Li2Y2FeS5 (Cm), Cr on Fe's site; ML-hybrid DFT (HSE06) (remark: further charges may be stable); transition level above valence band (+1/0) 0.6 eV
LaVO4 (I41/amd), Mo on V's site; ML-hybrid DFT (HSE06) (remark: further charges may be stable); transition level above valence band (+1/0) 3.8 eV
Mg3MnO4 (#31), antisite O on the Mn sublattice; ML-r²SCAN with HSE06 band edges (remark: further charges may be stable); transition level above valence band (+1/0) 0.8 eV
SrSi3Pb8O20 (#63), Sr-site La; ML-hybrid DFT (HSE06) (remark: further charges may be stable); transition level above valence band (+1/0) 2.2 eV
CaBi2ZrS6 (#11), antisite Zr on the Ca sublattice; ML-r²SCAN+rVV10 with HSE06 band edges (remark: further charges may be stable); transition level above valence band (+1/0) 1.7 eV
K3Ca2BiO6 (C2/m), interstitial O; ML-DD-RSH-CAM (remark: further charges may be stable); transition level above valence band (+1/0) 2.2 eV
gallium arsenate (#63), vacancy on the O sublattice; ML-DD-RSH-CAM (remark: further charges may be stable); transition level above valence band (+1/0) 2.8 eV
MgPbN2 (#122), vacancy on the N sublattice; ML-hybrid DFT (HSE06) (remark: further charges may be stable); transition level above valence band (+1/0) 1.2 eV
Si2Te3S (Cm), S vacancy; ML-DD-RSH-CAM (remark: further charges may be stable); transition level above valence band (+1/0) 0.3 eV
Ca3Al2P4 (#15), Al-site Cr; ML-hybrid DFT (HSE06) (remark: further charges may be stable); transition level above valence band (+1/0) 0.2 eV
strontium pyrotantalate (#12), Ta interstitial; ML-hybrid DFT (HSE06) (remark: further charges may be stable); transition level above valence band (+1/0) 4.5 eV
zinc orthostannate (#74), O-site F; ML-hybrid DFT (HSE06) (remark: further charges may be stable); transition level above valence band (+1/0) 2.8 eV